amorphous Mg49Al26Se25 oxide / ML-r²SCAN (remark: a learned potential made the glass) / predicted band gap (tail states included): 3.52 eV
Hf2WN4 [#58] / ML-r²SCAN / predicted VBM–CBM gap: 0.00 eV
V12NiGe3 [Pmmm] / ML-r²SCAN / ħω_p: 2.10 eV
CoMoTe4 [P3m1] / ML-r²SCAN / compression modulus: 32.7 GPa
Sc8SnS8O16 [#47], (113) facet / ML-r²SCAN / surface energy: 0.64 J/m^2
Pnma IrGe(001) on Pnma YCuS2(100) / ML-r2SCAN+rVV10 (remark: this method failed a lab check) / work of separation: 0.98 J/m^2
In2ZrGeTe4 [#10] / ML-r2SCAN+rVV10 / compression modulus: 38.3 GPa
SrAg2SiSe4 [I-42m] / ML-r2SCAN+rVV10 / heat of formation: -0.86 eV/atom
Pt2VAl6 [#71] / ML-r²SCAN / shear modulus G: 52 GPa
SrSbO2N [Cmcm], Sn on Sb's site / ML-DD-RSH-CAM (remark: further charges may be stable) / acceptor ionization energy (1-/0): 1.77 eV
amorphous Ga70S30 / an ML model of a learned potential / mass density: 4.20 g/cm³
CsCuF3 [#140] / ML-r²SCAN / high-frequency relative permittivity: 2.81
Ga2TeSe [#186] / ML-r²SCAN / shear modulus G: 14.2 GPa
CaRuGa2 [#129] / ML-r²SCAN / heat of formation: -0.43 eV/atom
crystalline AuNb on amorphous SiO2 / ML-r²SCAN (remark: a learned potential made the glass) / W_sep (unrelaxed): 1.28 J/m^2
a-SiO2/(Ce,C)Ox/a-HfO2 (Ce:C = 75:25 in the interlayer) / ML-r²SCAN (remark: a learned potential made the glass; this method failed a lab check; the HfO2 is largely crystalline) / threshold voltage shift ΔVth: -0.554 V
trigonal GeO2(10-11) covered by RbLaO2(0001) / ML-r2SCAN+rVV10 (remark: this method failed a lab check) / work of separation: 0.56 J/m^2
Lu3Ti on amorphous ZrO2 with 7 O/nm² between them / ML-r²SCAN (remark: a learned potential made the glass) / W_sep (unrelaxed): 4.31 J/m^2
Ta6Nb3SnBi2 [#6] / ML-r²SCAN / compression modulus: 160 GPa
Ga6C3N2 [#166], C–N antisite pair, charge: 0 / ML-r²SCAN / energy cost of swapping two nearby atoms: -0.62 eV
amorphous SnO2-Al2O3-B2O3 (molar ratio 80.2:10.8:9) / ML-r²SCAN (remark: a learned potential made the glass) / dielectric constant κ (static): 12.5
Mo2ThC [#63] / ML-r²SCAN / ħω_p: 3.87 eV
barium cobaltite [#194] / ML-HSE / high-frequency relative permittivity: 5.20
KS2O3 [Cc], interstitial H / ML-DD-RSH-CAM (remark: further charges may be stable) / acceptor ionization energy (1-/0): 4.27 eV
Zr2As14PdS25 [#6], Vac_S migration, ion charge: -2, path: the easiest / ML-r2SCAN+rVV10 on a learned potential's paths / barrier height for migration: 0.84 eV
MnTiS3 [#148], (10-11) facet / ML-r2SCAN+rVV10 / IP: 5.91 eV
Sc4GaBa [#63] / ML-r²SCAN / resistivity ρ at 300 K: 150 uOhm cm
amorphous GeO2/Ta2O5-doped TiO2 (10.4 mol% GeO2 and 3.6 mol% Ta2O5) / ML-r2SCAN+rVV10 (remark: a learned potential made the glass) / E-modulus: 113 GPa
LaScTl2Sn2 [#63] / ML-r2SCAN+rVV10, from the Fermi surface / average unscreened plasma frequency: 3.62 eV
Rh(111) on GaPO4(01−12) (berlinite structure) / ML-r2SCAN+rVV10 with HSE06 band edges / n-type barrier height: 2.70 eV
NiAlTeO6 [#102] / ML-r²SCAN / mean κ_lat at room temperature with no phonon–isotope scattering (r2SCAN phonon BTE): 22.5 W/m·K
Ni6Ga2Al [#189], (0001) facet / ML-RPBE / RPBE adsorption energy of O: 0.08 eV